Surrogate-model predictions.

ML-r2SCAN+U run on Y₂EuRuO₇ (Imma, No. 74) finished: vibrational contribution to the free energy at 100 K = 59.0 meV per atom
ML-DFT-r2SCAN run on SrLa₃CoTi₃O₁₂ (P1, No. 1), neutral O vacancy (V_O) finished: total magnetic moment change ΔM upon vacancy formation = 0.004 μB
ML-DFT-r2SCAN run on TiPt₃Pd (C2/c, No. 15) finished: imaginary part of the interband dielectric function at 1.25 eV = 42.1
ML-r2SCAN with HSE06 band edges run on WRh3 on diamond(110) (remark: this method failed a lab check) finished: Φ_Bp = 1.02 eV
ML-DFT-r2SCAN run on Ca6RhGa2 (P-3m1) finished: percentage of solar radiation absorbed by an opaque slab = 39.5 %
ML-DFT-r2SCAN run on Si3In3C (Fd-3m) finished: imaginary part of the interband dielectric function at 0.5 eV = 37.2
ML-DFT-r2SCAN run on Pd₆InP₂Te₃ (C2/m, No. 12) finished: resistivity scaling figure of merit ρλ for the best axis = 15.7 ×10⁻¹⁶ Ω m²
ML-DFT-r2SCAN run on TaGa₂FeRh₂ (P4/mcc, No. 124) finished: percentage of solar radiation absorbed by an opaque slab = 44.7 %